# Predictions of a model fitted to DFT for known or invented materials (not first-principles results)

MgS/In0.6875Al0.3125As on InAs(001) by ML-HSE06 + spin-orbit coupling (remark: this method failed a lab check) -> valence band offset (MgS relative to In0.6875Al0.3125As) -1.94 eV
NaNi2GeO3(AsO4) [R-3, No. 148], (0001)-oriented surface by ML-r²SCAN+U+rVV10 -> surface energy per unit area 0.38 J m-2
In0.25Ga0.75As0.3125Sb0.6875/Al0.0625Ga0.9375P0.125Sb0.875 on AlSb(001) by ML-HSE06 + spin-orbit coupling (remark: this method failed a lab check) -> conduction band offset (Al0.0625Ga0.9375P0.125Sb0.875 relative to In0.25Ga0.75As0.3125Sb0.6875) 0.31 eV
YAlO3 (yttrium monoaluminate) [Pnma, No. 62], Pd_Y by ML-DD-RSH-CAM (remark: further charges may be stable) -> trap level Et − Ev (0/−) 3.24 eV
InTaO4(010) covered by hexagonal CdS(10-10) by ML-r²SCAN+rVV10 with HSE06 band edges -> valence band offset (CdS relative to InTaO4) 1.65 eV
CuNi4Al2Si [R-3m] by ML-r2SCAN meta-GGA -> bulk modulus B0 191 GPa
interface of BaZr0.75Hf0.25O3 with SrZrO3, strained to KNbO3 (001) by an ML model of a dielectric-dependent hybrid + spin-orbit coupling (remark: this method failed a lab check) -> conduction band offset (SrZrO3 relative to BaZr0.75Hf0.25O3) 0.54 eV
intermetallic SrScPt2Ga2 [P-3m1, No. 164] by ML-HSE06 hybrid DFT -> predicted Eg 0.00 eV
amorphous Se86Y10La4 oxynitride with 21% N by ML-r2SCAN meta-GGA (remark: a learned potential made the glass) -> formation energy -1.51 eV/atom
AgScO2(01-12) with a HfTe2(0001) overlayer by ML-r²SCAN+rVV10 (remark: this method failed a lab check) -> interfacial work of separation 0.41 J m-2
intermetallic Ni5Hg3 [Pmmn, No. 59] by ML-r2SCAN meta-GGA -> predicted Eg 0.00 eV
melt-quenched amorphous Sb3Se97 by ML-r²SCAN+rVV10 (remark: a learned potential made the glass) -> gravimetric density 4.26 g/cm³
scandium tantalum germanide ScTa6Ge [Pm, No. 6], (201)-oriented surface by ML-r2SCAN meta-GGA -> surface energy per unit area 2.27 J m-2
monolayer PtSe2 on CoSi2(110) by ML-r²SCAN+rVV10 with HSE06 band edges (remark: this method failed a lab check) -> barrier height ΦBn 0.95 eV
Y2ScPdO [P4/mmm] by ML-r2SCAN meta-GGA -> bulk modulus B0 104 GPa
film of hexagonal Co(0001) on TiO2(100) (P4_2/mnm) by ML-r²SCAN+rVV10 with HSE06 band edges (remark: this method failed a lab check) -> barrier height ΦBn 0.55 eV